Interstitial Ag (Ag_i) diffusion in Ag2SiTe4Zn (space group I-42m, #121) (ion charge: 1, path: the easiest) was studied in ML-r2SCAN+rVV10 on a learned potential's paths, where its migration barrier equals 0.18 eV.
AgInMg2Te4 (space group I-4, #82) was studied in ML-G0W0 with spin-orbit coupling, where its predicted band gap equals 2.14 eV.
Within ML-r2SCAN meta-GGA, CdZnTe2(001) covered by Ta2Si is found to have an interface energy of 1.36 J/m².
the Ga0.3125Al0.6875P/GaAs interface on GaP(110) was studied in ML-HSE06 with spin–orbit coupling (remark: this method failed a lab check), where its electron barrier from the first layer into the second equals 0.18 eV.
Within ML-r2SCAN meta-GGA, Er3Si5 on ZnS(001) is found to have an interface energy of -0.59 J/m².
Within ML-r2SCAN, averaged at 300 K, over all directions, CdO3Sr2 (space group Immm, #71) is found to have a mean hole mass of 1.19 mₑ.
Within ML-TASK, AsInSeSi (space group P2/c, #13) is found to have a predicted band gap of 1.34 eV.
Pm-3m SrZrO3(100) on F-43m InP(100) was studied in ML-r2SCAN+rVV10 with HSE06 band edges, where its valence offset (film less substrate) equals -1.66 eV.
InGaP2(110) covered by ScSn2 was studied in ML-r2SCAN meta-GGA, where its interface energy equals 0.02 J/m².
A Pr dopant on a Ba site (PrBa) in BaMo4O16P2 (space group I-42m, #121) was studied in ML-r2SCAN with HSE06 band edges (remark: further charges may be stable; 4f levels left out), where its transition level above valence band (+1/0) equals 1.88 eV.
Pnma HfSi(210) on C2/c V2Se9(110) was studied in ML-r2SCAN+rVV10 with HSE06 band edges (remark: this method failed a lab check), where its electron barrier equals 0.75 eV.
CaNi2Sb2 (space group I4/mmm, #139) was studied in ML-r2SCAN meta-GGA, where its predicted band gap equals 0.00 eV.
Os(0001) on Al-ended V2AlC(0001) was studied in ML-r2SCAN+rVV10 (remark: this method failed a lab check), where its work of separation equals 4.85 J/m².
Within ML-r2SCAN meta-GGA, the (310) CoMnP8 surface (space group C2/c, #15) is found to have a surface energy of 1.16 J/m2.
the (210) AgLiTa2 surface (space group Fm-3m, #225) was studied in ML-r2SCAN meta-GGA, where its surface energy equals 1.66 J/m2.
Within ML-r2SCAN meta-GGA, K3NpO6Rb2 (space group C2/m, #12) (temperature: 300) is found to have a mean lattice thermal conductivity with one isotope of each element at 300 K by the Boltzmann equation in r2SCAN of 1.65 W/(m K).
Ag(001) on MoO3(100) (molybdite structure) was studied in ML-r2SCAN+rVV10 with HSE06 band edges, where its electron barrier equals 0.41 eV.
Within ML-GW (G0W0@r2SCAN), K2Mg3O6PdSe6 (space group C2/m, #12) is found to have a predicted band gap of 2.56 eV.
Within an ML model of a dielectric-dependent hybrid with spin–orbit coupling, the LaSc0.25Al0.75O3/Ba0.5Sr0.5Hf0.25Ti0.75O3 interface on Ba0.5Pb0.5TiO3(001) (remark: this method failed a lab check) is found to have a hole barrier from the first layer into the second of -0.03 eV.
a Cmcm SnSe(010)/Pm-3m SrZrO3(100) heterostructure, fit 3 was studied in ML-r2SCAN+rVV10 with HSE06 band edges, where its valence offset (film less substrate) equals 2.41 eV.
Within ML-r2SCAN+rVV10, Rb4Sn2Te7 (space group C2, #5) is found to have a hole mass of 2.03 m_e.
Ca2FeLuMn2O9 (space group P21/c, #14) was studied in ML-r2SCAN+U, where its bulk modulus equals 191 GPa.
Within ML-r2SCAN with HSE06 band edges, N on O's site in Ba4AgAuO6 (space group Cmcm) (in the growth that favours it most) (remark: further charges may be stable) is found to have a formation energy with Fermi level in mid gap of 4.17 eV.
A neutral O vacancy in Ga2IrO6 (space group Pnnm) (O-rich) was studied in ML-r2SCAN meta-GGA, where its formation energy equals 1.90 eV.